1. Cu6TaNbSe8 (F-43m): ML-r2SCAN hole polaron binding 3.3 meV